# ML estimates

* Fe2V (space group P63/mmc, hexagonal), (10-10) slab: ML-DFT-r2SCAN E_surf 2.6 J/m^2
* Al7In24P32Sc (space group P1, triclinic), (1 -1 0) slab: ML-DFT-r2SCAN E_surf 0.8 J/m^2
* IrMoSi3 (space group I4mm, tetragonal), (1 0 1) slab: ML-DFT-r2SCAN E_surf 1.9 J/m^2
* Bi5La8Se (space group I-4, tetragonal), (1 0 1) slab: ML-DFT-r2SCAN E_surf 0.8 J/m^2
* Au2NaSi (space group Pnma, orthorhombic), (1 0 0) slab: ML-DFT-r2SCAN E_surf 0.6 J/m^2
* SrAlSnF (space group P3m1), (01-12) surface: ML-DFT-r2SCAN E_surf 0.6 J/m^2
* As2CaO6 (space group Pnma, orthorhombic), (2 1 1) slab: ML-DFT-r2SCAN E_surf 0.8 J/m^2
* Bi5S8Y (space group Pm, monoclinic), (0 0 1) slab: ML-r²SCAN+rVV10 E_surf 0.3 J/m^2